Approximate values from a learned model for known or invented materials.

Tl3AgBi4F16 (Pmmn) was studied in ML-r2SCAN meta-GGA (remark: without LO-TO splitting), where its highest zone-center phonon frequency equals 434 cm⁻¹.
CdAu₂F₈ (P4/mcc) was studied in ML-r2SCAN meta-GGA (remark: without LO-TO splitting), where its highest zone-center phonon frequency equals 623 cm⁻¹.